Estimates, from a fitted model

ML-estimated fundamental gap [electron volts]
InBi0.9Sm0.1S3 = 1.3
Mn0.25Cu0.75I2 = 2.0
Tl2Hg3Te2S2 [C2/c, No. 15] = 1.3
SrZr0.8Ce0.2V2O8 = 2.7
TiTl4IrS6 = 1.0
Hg7.5Bi3.8Y0.2O6 = 1.4
Ca9Zn3Sb6As2 = 0.8
NaLiMoO4 [F-43m] = 4.4
Ga0.9In0.1As0.113Sb0.887 = 0.61
Ba3GaS4F = 3.6
HfGe0.2Si0.8O4 = 7.1
Cs0.1Rb0.9SnI3 = 1.6
Zr0.9869Ba0.0131S2 = 1.8
Sc0.97La0.03TlS2 = 1.5
Sb2S0.39Se2.61 = 1.2
HfS0.6Se1.4 [P-3m1, No. 164] = 1.3
Ca2P3Se5O18 = 5.1
Si4Sb4Ir = 0.9
Na2LuC1.8Sr0.2O6F = 6.1
AgCd2InS4 = 1.9
Si0.78Ge0.22 = 1.0
Ga2Se3O12 = 4.5
Cu2O0.95S0.05 = 2.3
F6MnSr2 = 6.7